InAlAs (In fraction 0.8125)/In0.1875Al0.8125As0.5Sb0.5 interface (substrate: InP(001)) by ML-HSE06 + SOC (remark: this method failed a lab check) => electron barrier from the first layer into the second 0.89 eV
Zn0.6875Cd0.3125Se/Zn0.8125Cd0.1875S0.1875Se0.8125 on InP(110) by ML-HSE06 + SOC (remark: this method failed a lab check) => electron barrier from the first layer into the second 0.03 eV
GaAs0.25P0.75/In0.25Al0.3125Ga0.4375As0.375P0.625 on AlAs0.0625P0.9375(001) by ML-HSE06 + SOC (remark: this method failed a lab check) => electron barrier from the first layer into the second -0.22 eV
InGaAs (In fraction 0.3125)/In0.875Ga0.125As0.25P0.75 interface (substrate: InP(001)) by ML-HSE06 + SOC (remark: this method failed a lab check) => electron barrier from the first layer into the second 0.18 eV
In0.1875Al0.125Ga0.6875As/In0.25Al0.625Ga0.125As0.1875P0.8125 interface (substrate: InP(001)) by ML-HSE06 + SOC (remark: this method failed a lab check) => electron barrier from the first layer into the second 0.31 eV
SiGe (Ge fraction 0.40625)/Si0.21875Ge0.6875Sn0.09375 interface (substrate: Si0.1875Ge0.8125(001)) by ML-HSE06 + SOC (remark: this method failed a lab check) => electron barrier from the first layer into the second 0.39 eV
GaSb/In0.5625Ga0.4375As0.8125P0.1875 interface (substrate: GaSb(110)) by ML-HSE06 + SOC (remark: this method failed a lab check) => electron barrier from the first layer into the second -0.96 eV
GeSn (Sn fraction 0.125)/SiGe (Ge fraction 0.78125) interface (substrate: Ge(110)) by ML-HSE06 + SOC (remark: this method failed a lab check) => electron barrier from the first layer into the second 0.17 eV
GaAs0.1875Sb0.8125/In0.25Al0.75As on GaSb(001) by ML-HSE06 + SOC (remark: this method failed a lab check) => electron barrier from the first layer into the second 0.22 eV
ZnMgTe (Zn fraction 0.3125)/HgZnTe (Hg fraction 0.625) interface (substrate: CdTe(001)) by ML-HSE06 + SOC (remark: this method failed a lab check) => electron barrier from the first layer into the second -1.35 eV
InP/Al0.1875Ga0.8125Sb on GaSb(001) by ML-HSE06 + SOC (remark: this method failed a lab check) => electron barrier from the first layer into the second 0.60 eV
Al0.9375Ga0.0625As0.6875P0.3125/AlAs interface (substrate: GaAs(001)) by ML-HSE06 + SOC (remark: this method failed a lab check) => electron barrier from the first layer into the second 0.11 eV
In0.3125Al0.6875N/In0.0625Al0.5Ga0.4375N on In0.125Ga0.875N(0001) by ML-HSE06 + SOC (remark: this method failed a lab check) => electron barrier from the first layer into the second 0.51 eV
InAlAs (In fraction 0.5)/InAsP (P fraction 0.5) interface (substrate: GaSb(001)) by ML-HSE06 + SOC (remark: this method failed a lab check) => electron barrier from the first layer into the second -0.39 eV
AlGaAs (Al fraction 0.8125)/In0.0625Al0.4375Ga0.5As interface (substrate: GaAs(001)) by ML-HSE06 + SOC (remark: this method failed a lab check) => electron barrier from the first layer into the second 0.13 eV
GaSb/In0.375Al0.625As0.6875P0.3125 on InAs(001) by ML-HSE06 + SOC (remark: this method failed a lab check) => electron barrier from the first layer into the second -0.08 eV
InGaP (In fraction 0.125)/Al0.3125Ga0.6875As0.5P0.5 interface (substrate: In0.125Al0.875As(001)) by ML-HSE06 + SOC (remark: this method failed a lab check) => electron barrier from the first layer into the second 0.09 eV
AlGaN (Al fraction 0.125)/InGaN (In fraction 0.3125) interface (substrate: GaN(0001)) by ML-HSE06 + SOC (remark: this method failed a lab check) => electron barrier from the first layer into the second -0.98 eV
SiGe (Ge fraction 0.65625)/ZnSe interface (substrate: Si0.5Ge0.5(001)) by ML-HSE06 + SOC (remark: this method failed a lab check) => electron barrier from the first layer into the second 0.03 eV
InAlN (In fraction 0.3125)/In0.3125Al0.1875Ga0.5N interface (substrate: AlN(0001)) by ML-HSE06 + SOC (remark: this method failed a lab check) => electron barrier from the first layer into the second -0.36 eV
CdMgS (Cd fraction 0.125)/CdMgSe (Cd fraction 0.125) interface (substrate: Ge(110)) by ML-HSE06 + SOC (remark: this method failed a lab check) => electron barrier from the first layer into the second -0.09 eV
Ge/Si0.71875Ge0.15625Sn0.125 interface (substrate: Si(001)) by ML-HSE06 + SOC (remark: this method failed a lab check) => electron barrier from the first layer into the second -0.38 eV
ZnCdSe (Zn fraction 0.375)/In0.1875Al0.0625Ga0.75As0.5Sb0.5 interface (substrate: GaSb(001)) by ML-HSE06 + SOC (remark: this method failed a lab check) => electron barrier from the first layer into the second 0.07 eV
In0.3125Al0.6875As0.1875P0.8125/InP interface (substrate: GaAs(001)) by ML-HSE06 + SOC (remark: this method failed a lab check) => electron barrier from the first layer into the second -0.24 eV